Surrogate-model predictions for possibly hypothetical materials.

Formula; Symmetry; Functional; Modulus of elasticity [GPa]
RhCeBr6; No. 148; ML-r2SCAN+U+rVV10; 25